film of Fm-3m Ag(111) on P-3m1 Mg3Sb2(0001); ML-r2SCAN+rVV10 with HSE06 band edges (remark: this method failed a lab check); Schottky barrier Φn 0.14 eV
film of Pm-3m Ba3SnO(100) on F-43m ZnSe(111)B, fit 4; ML-r2SCAN+rVV10 with HSE06 band edges (remark: this method failed a lab check); Schottky barrier Φn 0.56 eV
film of Fm-3m YSb(100) on P21 HfZrO4(001) [ferroelectric hafnia (100)]; ML-r2SCAN+rVV10 with HSE06 band edges (remark: this method failed a lab check); Schottky barrier Φn 1.33 eV
film of P4/mbm Nb3Si2(110) on I41/amd HfSiO4(110); ML-r2SCAN+rVV10 with HSE06 band edges (remark: this method failed a lab check); Schottky barrier Φn 2.18 eV
Fm-3m Rh(111) on F-43m GaSb(111)A, fit 2; ML-r2SCAN+rVV10 with HSE06 band edges (remark: this method failed a lab check); Schottky barrier Φn 0.56 eV
film of Fm-3m VH2(111) on C2/m As2Te3(001); ML-r2SCAN+rVV10 with HSE06 band edges (remark: this method failed a lab check); Schottky barrier Φn 0.17 eV
film of I4/mmm In(101) on Pnma MoO3(100); ML-r2SCAN+rVV10 with HSE06 band edges (remark: this method failed a lab check); Schottky barrier Φn 0.28 eV
film of Fm-3m Ir(110) on Cmc21 Bi2GeO5(100); ML-r2SCAN+rVV10 with HSE06 band edges (remark: this method failed a lab check); Schottky barrier Φn 1.19 eV
P-3m1 Ag2F(10-10) on Fd-3m Si(111); ML-r2SCAN+rVV10 with HSE06 band edges (remark: this method failed a lab check); Schottky barrier Φn 0.70 eV
film of R-3m As(0001) on R-3m Sb2Te3(0001); ML-r2SCAN+rVV10 with HSE06 band edges (remark: this method failed a lab check); Schottky barrier Φn -0.23 eV
film of Pm-3m TmAu(110) on Pnma BaSi2O5(100); ML-r2SCAN+rVV10 with HSE06 band edges (remark: this method failed a lab check; 4f levels left out); Schottky barrier Φn 0.67 eV
Fm-3m Cu(111) on I41/a BaMoO4(001); ML-r2SCAN+rVV10 with HSE06 band edges (remark: this method failed a lab check); Schottky barrier Φn 1.12 eV
film of I41md TaP(001) on C2/c Nb2O5(100); ML-r2SCAN+rVV10 with HSE06 band edges (remark: this method failed a lab check); Schottky barrier Φn 0.42 eV
film of Pnma NiGe(001) on I-42d CuGaTe2(110); ML-r2SCAN+rVV10 with HSE06 band edges (remark: this method failed a lab check); Schottky barrier Φn 0.78 eV
film of R-3m PtCoO2(0001) on Cmcm Ta3N5(001); ML-r2SCAN+rVV10 with HSE06 band edges (remark: this method failed a lab check); Schottky barrier Φn 0.40 eV
film of Pm-3m FeNi3(111) on F-43m ZnS(110); ML-r2SCAN+rVV10 with HSE06 band edges (remark: this method failed a lab check); Schottky barrier Φn 1.10 eV